# Neural-network predictions for known or invented materials (not simulated directly)

Nb2GaC(0001)/RbYS2(0001) stack / ML-r2SCAN+rVV10 with HSE06 band edges (remark: this method failed a lab check) / electron barrier 2.98 eV
Co2MnSi(111)/WSe2(0001) stack / ML-r2SCAN+rVV10 with HSE06 band edges (remark: this method failed a lab check) / electron barrier 0.49 eV
PtSn2(110)/Ge(110) stack / ML-r2SCAN+rVV10 with HSE06 band edges (remark: this method failed a lab check) / electron barrier 0.69 eV
Cu(111)/BaO(100) stack / ML-r2SCAN+rVV10 with HSE06 band edges (remark: this method failed a lab check) / electron barrier 1.31 eV
Ho(10-10)/ZnSe(110) stack / ML-r2SCAN+rVV10 with HSE06 band edges (remark: this method failed a lab check; 4f levels left out) / electron barrier 0.48 eV
Al(111)/BiOCl(001) stack / ML-r2SCAN+rVV10 with HSE06 band edges (remark: this method failed a lab check) / electron barrier -0.35 eV
δ-NbN(100)/TiNb3O6(11-20) stack / ML-r2SCAN+rVV10 with HSE06 band edges (remark: this method failed a lab check) / electron barrier 0.49 eV
TaSb2(001)/Ca3BiN(110) stack / ML-r2SCAN+rVV10 with HSE06 band edges (remark: this method failed a lab check) / electron barrier 0.68 eV
Mo2C(101)/trigonal La2O3(0001) stack, coincidence cell 3 / ML-r2SCAN+rVV10 with HSE06 band edges (remark: this method failed a lab check) / electron barrier 1.70 eV
Os(10-11)/As2Te3(001) stack / ML-r2SCAN+rVV10 with HSE06 band edges (remark: this method failed a lab check) / electron barrier 0.11 eV
MoSi2(101)/BaHfN2(001) stack / ML-r2SCAN+rVV10 with HSE06 band edges (remark: this method failed a lab check) / electron barrier 1.81 eV
WB2(0001)/LaYO3(100) stack / ML-r2SCAN+rVV10 with HSE06 band edges (remark: this method failed a lab check) / electron barrier 2.25 eV
hexagonal La(0001)/GaF3(01-12) stack / ML-r2SCAN+rVV10 with HSE06 band edges (remark: this method failed a lab check) / electron barrier 0.57 eV
Ca(111)/Ba2SnO4(001) stack, coincidence cell 2 / ML-r2SCAN+rVV10 with HSE06 band edges (remark: this method failed a lab check) / electron barrier 0.25 eV
Pd7Se4(010)/BaZn2P2(10-11) [P-3m1] stack / ML-r2SCAN+rVV10 with HSE06 band edges (remark: this method failed a lab check) / electron barrier 0.69 eV
ThTe(110)/Cu2CdGeSe4(001) stack / ML-r2SCAN+rVV10 with HSE06 band edges (remark: this method failed a lab check) / electron barrier 0.27 eV
NbAs(001)/La2O2S(0001) stack / ML-r2SCAN+rVV10 with HSE06 band edges (remark: this method failed a lab check) / electron barrier 0.85 eV
P63/mmc Ti3Al(0001) on I-42d MgGeAs2(101) / ML-r2SCAN+rVV10 with HSE06 band edges (remark: this method failed a lab check) / electron barrier 0.71 eV
Im-3m Cr(100) on F-43m ZnSe(110), fit 2 / ML-r2SCAN+rVV10 with HSE06 band edges (remark: this method failed a lab check) / electron barrier 0.54 eV
Mo2Ge(010) [Pbcn]/AgAlTe2(110) stack / ML-r2SCAN+rVV10 with HSE06 band edges (remark: this method failed a lab check) / electron barrier 0.99 eV
Hf2S(0001)/Cr2O3(0001) stack / ML-r2SCAN+rVV10 with HSE06 band edges (remark: this method failed a lab check) / electron barrier 1.04 eV
Ti(0001)/AgBr(100) stack / ML-r2SCAN+rVV10 with HSE06 band edges (remark: this method failed a lab check) / electron barrier 0.18 eV
HfN(100)/tetragonal PbTiO3(100) stack / ML-r2SCAN+rVV10 with HSE06 band edges (remark: this method failed a lab check) / electron barrier 0.12 eV
Ta(110)/SrTiN2(001) stack / ML-r2SCAN+rVV10 with HSE06 band edges (remark: this method failed a lab check) / electron barrier -0.14 eV